Crystal, Space group, Theory, Optical anisotropy Δn (589 nm)
Ga12O17, P63mc, ML-r²SCAN shifted to the HSE06 gap, 0.022
Na2Be2Hg3GeSe8, P-1, ML-r²SCAN+rVV10 shifted to the HSE06 gap, 0.3
C14H12Cl2Br2O, P-1, ML-r²SCAN+rVV10 shifted to the HSE06 gap, 0.3
SrYAgS3, Cmcm, ML-r²SCAN shifted to the HSE06 gap, 0.06
BaY2Se4, Cmcm, ML-r²SCAN+rVV10 shifted to the HSE06 gap, 0.07
K2SrMnFe2F12, C2/c, ML-r²SCAN+U shifted to the HSE06 gap, 0.04
LaPoBr, P4/nmm, ML-r²SCAN+rVV10 shifted to the HSE06 gap, 0.5
SbB7O12, P-1, ML-r²SCAN shifted to the HSE06 gap, 0.13
AlBaO2Br, P21/m, ML-r²SCAN+rVV10 shifted to the HSE06 gap, 0.04
As2P9, Imm2, ML-r²SCAN shifted to the HSE06 gap, 0.5
CeAg2AsP, P-3m1, ML-r²SCAN shifted to the HSE06 gap, 0.4
Rb2Al3SnS6, P21, ML-r²SCAN+rVV10 shifted to the HSE06 gap, 0.17
Ba24Sr7MnO32, R3m, ML-r²SCAN shifted to the HSE06 gap, 0.006
Li3Mg2Cr3Si4O16, C2/m, ML-r²SCAN+U shifted to the HSE06 gap, 0.03
Cs2RbTiAt6, C2/m, ML-r²SCAN+U+rVV10 shifted to the HSE06 gap, 0.05
Sr2Ca2P2O, I4/mmm, ML-r²SCAN shifted to the HSE06 gap, 0.13
K2Mg3Cl8, C2/m, ML-r²SCAN+rVV10 shifted to the HSE06 gap, 0.007
Mn2ZrS4, Cmmm, ML-r²SCAN shifted to the HSE06 gap, 0.3
Tl2GeBr2Cl2, C2, ML-r²SCAN+rVV10 shifted to the HSE06 gap, 0.3
Ra2Mg3Ni10O15, P1, ML-r²SCAN+U shifted to the HSE06 gap, 0.04
Na2BaSrAsP, P3m1, ML-r²SCAN shifted to the HSE06 gap, 0.13
Bi2W3SO15, P1, ML-r²SCAN shifted to the HSE06 gap, 0.07
Rb2BaUS4, P2/m, ML-r²SCAN+rVV10 shifted to the HSE06 gap, 0.21
RbGeBr3, Pnma, ML-r²SCAN+U+rVV10 shifted to the HSE06 gap, 0.13
Al2PdBr6Cl2, Cm, ML-r²SCAN+rVV10 shifted to the HSE06 gap, 0.25
LiNiMnRuO6, R3, ML-r²SCAN+U shifted to the HSE06 gap, 0.3
N17H17BrO3, P-1, ML-r²SCAN+rVV10 shifted to the HSE06 gap, 0.4
C16H14Cl2Br4OZn, P-1, ML-r²SCAN+rVV10 shifted to the HSE06 gap, 0.3
K6NaYSnCl12, P3, ML-r²SCAN+rVV10 shifted to the HSE06 gap, 0.012
C7H8BrN3O4, P3, ML-r²SCAN+rVV10 shifted to the HSE06 gap, 0.22
C7H8F2O3, Pnma, ML-r²SCAN+rVV10 shifted to the HSE06 gap, 0.15
FrCuF5, Immm, ML-r²SCAN shifted to the HSE06 gap, 1.7